# Predictions of a model fitted to DFT for real and hypothetical materials (not simulated directly)

ML-r2SCAN with hybrid band edges run on amorphous Nb0.6Hf0.4O2.3 on GaN (remark: a learned potential made the glass; this method failed a lab check) finished: electron barrier = 0.98 eV
ML-r2SCAN meta-GGA run on V3Pt on InGaP2(001) finished: interface energy = 0.43 J/m²
ML-DD-RSH-CAM run on Mg3HgS4 (space group P-43m), substitutional Al impurity at the Mg site (remark: further charges may be stable) finished: transition level above valence band (+1/0) = 3.76 eV
ML-HSE06 hybrid DFT run on AgTiMoO6 (space group P1) finished: predicted band gap = 1.56 eV
ML-HSE06 hybrid DFT run on Cd5Se4S (space group I-4) finished: electronic permittivity = 5.87
ML-r2SCAN meta-GGA run on MnGe3O8 (space group Cmmm) finished: formation energy = -1.86 eV/atom
ML-r2SCAN meta-GGA run on CrCoIr2 (space group P-62m) finished: predicted band gap = 0.00 eV
ML-r2SCAN meta-GGA run on Th3As2Se (space group Immm), (012) surface plane finished: adsorption energy of H by r2SCAN = -0.30 eV
ML-r2SCAN+rVV10 run on 1L Sb2Te3 contacted by Ag (111) finished: unrelaxed work of separation = 0.83 J/m²
ML-r2SCAN+D3 run on a-As1Ga8Te91 (remark: a learned potential made the glass) finished: formation energy = 0.05 eV/atom
ML-r2SCAN+rVV10 run on a-W0.83Si0.17O2.83 (remark: a learned potential made the glass) finished: density = 4.91 g/cm³
ML-r2SCAN+rVV10 run on bilayer of TaAs2 (remark: this method failed a lab check) finished: work of separation = 0.429 J/m²
ML-r2SCAN meta-GGA run on In15V9B32 (space group C2/m), neutral B-site vacancy, B-rich conditions finished: formation energy = 1.18 eV
ML-r2SCAN+rVV10 run on cubic CaS (100) on tetragonal BaO2 (001) (remark: this method failed a lab check) finished: work of separation = 0.51 J/m²
ML-r2SCAN with HSE06 band edges run on hexaindium heptasulfide (space group P21/m), substitutional Br impurity at the S site, growth conditions most conducive to defect formation (remark: further charges may be stable) finished: formation energy with Fermi level in mid gap = 0.33 eV
ML-r2SCAN+rVV10 run on Ag2ZrSe3 (space group C2/m), (20-1) surface finished: surface energy = 0.40 J/m2
ML-r2SCAN+rVV10 with HSE06 band edges run on TiO2 (100) [P42/mnm]/orthorhombic Sr3Sn2O7 (100) heterointerface finished: valence offset (film less substrate) = -1.10 eV
ML-r2SCAN+rVV10 run on NaY2AgS4 (space group Imma), (011) surface plane finished: ionization potential = 4.78 eV
an ML model of the study of adsorption in HSE06+D4 (starting from r2SCAN's structures) run on Nb2CoV3 (space group P63/mmc), (10-11) surface plane finished: adsorption energy of CO by HSE06+D4 = -3.40 eV
ML-HSE06 hybrid DFT run on TaTe5 (space group Cmcm) finished: predicted band gap = 0.00 eV
ML-r2SCAN meta-GGA run on NaScP2S6 (space group Fdd2), T = 300 K finished: isotopically pure lattice thermal conductivity = 1.09 W/(m K)
ML-HSE06 hybrid DFT run on Sr4Ti6V3Ni10O32 (space group C2/m) finished: predicted band gap = 2.36 eV
an ML model of a dielectric-dependent hybrid+SOC run on interface of NaSbO3 with SrTixGe1−xO3 (x = 0.25), strained to Sr0.5Pb0.5TiO3 (001) (remark: this method failed a lab check) finished: electron barrier from the first layer into the second = 1.77 eV
ML-r2SCAN+rVV10 run on KBaI3 (space group Pnma) finished: formation energy = -1.90 eV/atom